Crystal; Theory; Remark; Result
cubic Bi₂Sn₂O₇(110) on a hexagonal SrIn₂P₂(0001) substrate; ML-r2SCAN+rVV10 with HSE06 band edges; -; VBO (Bi₂Sn₂O₇ − SrIn₂P₂) -2.52 eV
Pnma Sr2Si(001) on F-43m CdTe(110); ML-r2SCAN+rVV10 with HSE06 band edges; -; VBO (Sr₂Si − CdTe) 0.94 eV
P21/c Ba3As14(010) on P42/mbc SeO2(100); ML-r2SCAN+rVV10 with HSE06 band edges; -; VBO (Ba₃As₁₄ − SeO₂) 2.87 eV
tetragonal AlGaAs₂(100) [zincblende (110)] on a rhombohedral MgAl₂Se₄(0001) substrate; ML-r2SCAN+rVV10 with HSE06 band edges; -; VBO (AlGaAs₂ − MgAl₂Se₄) 0.03 eV
antifluorite Na₂Te(110) on a 2H-AgAlO₂(101̄0) substrate, coincidence cell 2; ML-r2SCAN+rVV10 with HSE06 band edges; -; VBO (Na₂Te − AgAlO₂) 1.03 eV
hexagonal SrIn₂P₂(0001) on a half-Heusler TiFeSb(110) substrate; ML-r2SCAN+rVV10 with HSE06 band edges; -; VBO (SrIn₂P₂ − TiFeSb) 0.51 eV
Pna21 ZnSiN2(010) on P21/m ZrS3(001); ML-r2SCAN+rVV10 with HSE06 band edges; -; VBO (ZnSiN₂ − ZrS₃) 0.04 eV
triclinic HfZrO₄(001) [baddeleyite (001)] on a tetragonal PrOI(001) substrate; ML-r2SCAN+rVV10 with HSE06 band edges; 4f levels left out; VBO (HfZrO₄ − PrOI) -1.07 eV
Imma Zn2SnO4(001) [spinel (100)] on Ia-3 In2O3(100); ML-r2SCAN+rVV10 with HSE06 band edges; -; VBO (Zn₂SnO₄ − In₂O₃) 0.50 eV
tetragonal LaCuOS(102) on an antifluorite Na₂O(110) substrate, coincidence cell 2; ML-r2SCAN+rVV10 with HSE06 band edges; -; VBO (LaCuOS − Na₂O) 1.75 eV
Fm-3m ThO2(111) on C2/c BiVO4(11-1); ML-r2SCAN+rVV10 with HSE06 band edges; -; VBO (ThO₂ − BiVO₄) -0.42 eV
monoclinic Bi₂Se₃O₁₀(100) on a tetragonal ZnGa₂Se₄(100) substrate; ML-r2SCAN+rVV10 with HSE06 band edges; -; VBO (Bi₂Se₃O₁₀ − ZnGa₂Se₄) -2.24 eV
monoclinic YTaO₄(001) on a hexagonal CdS(112̄0) substrate; ML-r2SCAN+rVV10 with HSE06 band edges; -; VBO (YTaO₄ − CdS) -1.81 eV
F-43m InAs(111)A on F-43m GaAs(111)A, fit 2; ML-r2SCAN+rVV10 with HSE06 band edges; -; VBO (InAs − GaAs) 0.04 eV
rhombohedral B(011̄2) on an orthorhombic FeSe₂(010) substrate; ML-r2SCAN+rVV10 with HSE06 band edges; -; VBO (B − FeSe₂) 0.30 eV
P42/nmc HfO2(001) on P42/nmc HfO2(001), fit 2; ML-r2SCAN+rVV10 with HSE06 band edges; -; VBO (film − the substrate) 0.06 eV